Estimated by a model fitted to DFT

Cs2HgO2 (110) covered by Li2PdO2 (001) by surrogate r2SCAN+rVV10 → work of separation 0.76 J m-2